# Values estimated by a neural network for real and hypothetical materials

Within ML-DFT (r2SCAN), Ag2Fe4VPO12 (P-1) is found to have a r2SCAN-calculated gap in the absence of spin-orbit effects of 1.3 eV.